# Estimates from a network trained on simulations for possibly hypothetical materials (not first-principles results)

ML-r2SCAN run on lanthanum vanadium gold oxide La4V3AuO14 (#194), (10-10) surface plane finished: E_vac − E_VBM = 5.7 eV
ML-r2SCAN+rVV10 run on Na2Mg6Al6MoO19(001) surface (#5) finished: E_vac − E_VBM = 4.7 eV
ML-r2SCAN+U run on CsNF6(01-15) surface (#166) finished: E_vac − E_VBM = 8.7 eV
ML-r2SCAN run on MgGeN2 (Cm), (201) surface finished: E_vac − E_VBM = 5.0 eV
ML-r2SCAN run on beryllium aluminum nitride Be3Al2N4 (#19), (011) surface plane finished: E_vac − E_VBM = 5.2 eV
ML-r2SCAN+U+rVV10 run on LiCoCrO4 (Imma), (211) surface finished: E_vac − E_VBM = 5.4 eV
ML-r2SCAN+rVV10 run on AgSc(CO3)2(01-12) surface (#148) finished: E_vac − E_VBM = 6.7 eV
ML-r2SCAN run on yttrium zirconium vanadium oxide Y17Zr6VO36 (#1), (10-1) surface plane finished: E_vac − E_VBM = 2.6 eV
ML-r2SCAN+rVV10 run on calcium magnesium molybdenum nitride CaMgMo2N4 (#4), (001) surface plane finished: E_vac − E_VBM = 2.7 eV
ML-r2SCAN run on magnesium iridium oxide Mg2IrO4 (#74), (110) surface plane finished: E_vac − E_VBM = 4.3 eV
ML-r2SCAN run on TaO(AsO4) (#15), (111) surface plane finished: E_vac − E_VBM = 8.1 eV
ML-r2SCAN run on chromium rhodium oxide CrRhO3 (#33), (110) surface plane finished: E_vac − E_VBM = 5.1 eV
ML-r2SCAN+rVV10 run on gold scandium oxide AuScO2 (#166), (01-12) surface plane finished: E_vac − E_VBM = 5.1 eV
ML-r2SCAN run on Pb3SiO5(101) surface (#4) finished: E_vac − E_VBM = 5.3 eV
ML-r2SCAN run on mercuric oxide (HgO) (#225), (210) surface plane finished: E_vac − E_VBM = 5.7 eV
ML-r2SCAN run on BaBeGeO4(100) surface (#33) finished: E_vac − E_VBM = 5.1 eV
ML-r2SCAN run on NaLa2MgIrH12 (R3m), (11-20) surface finished: E_vac − E_VBM = 5.3 eV
ML-r2SCAN run on cesium indium oxide Cs4In2O5 (#15), (11-1) surface plane finished: E_vac − E_VBM = 3.0 eV
ML-r2SCAN+rVV10 run on LiAgVO3(OH) (#4), (001) surface plane finished: E_vac − E_VBM = 6.2 eV
ML-r2SCAN run on AlSeI(105) surface (#88) finished: E_vac − E_VBM = 6.4 eV
ML-r2SCAN+rVV10 run on NaErTe2 (R-3m), (10-14) surface (remark: 4f levels left out) finished: E_vac − E_VBM = 5.0 eV
ML-r2SCAN run on SbGa3Sn2Se2(001) surface (#115) finished: E_vac − E_VBM = 5.1 eV
ML-r2SCAN+rVV10 run on NaLaTe2 (Fd-3m), (100) surface finished: E_vac − E_VBM = 5.0 eV
ML-r2SCAN run on Cu2ThO4 (I41/a), (114) surface finished: E_vac − E_VBM = 4.8 eV
ML-r2SCAN run on Na3ThSi3IrO12 (P21), (001) surface finished: E_vac − E_VBM = 5.2 eV
ML-r2SCAN+rVV10 run on Al2GeS(110) surface (#122) finished: E_vac − E_VBM = 5.3 eV
ML-r2SCAN run on plutonium oxychloride (PuOCl) (#129), (111) surface plane finished: E_vac − E_VBM = 3.4 eV
ML-r2SCAN run on RbBa(NH2)3(11-1) surface (#15) finished: E_vac − E_VBM = 3.6 eV
ML-r2SCAN run on Ba3Cu2SiTe4S3 (P3121), (10-14) surface finished: E_vac − E_VBM = 4.5 eV
ML-r2SCAN run on silicon tetrafluoride (SiF4) (#15), (31-1) surface plane finished: E_vac − E_VBM = 10.3 eV
ML-r2SCAN run on ScSi3N5(013) surface (#61) finished: E_vac − E_VBM = 5.3 eV
ML-r2SCAN run on Be3SiPN5(021) surface (#5) finished: E_vac − E_VBM = 5.9 eV